Surrogate-model predictions

Fm-3m ThP(100) on Fm-3m Co2MnAl(100) by ML-r2SCAN+rVV10 => interfacial work of separation 3.05 J m-2
Re (10-11)/TiO2 (101) (I4_1/amd) by ML-r2SCAN+rVV10 (remark: this method failed a lab check: work of separation) => interfacial work of separation 2.09 J m-2